Crystal, Symmetry, Theory, Remark, Result
MgGa13Pd3Au9, P4/mmm, ML-r2SCAN, -, compression modulus 108 GPa
amorphous Nb43Al21Bi20La16 oxide, -, ML-r2SCAN+rVV10, a learned potential made the glass, density (d) 5.59 g/cm3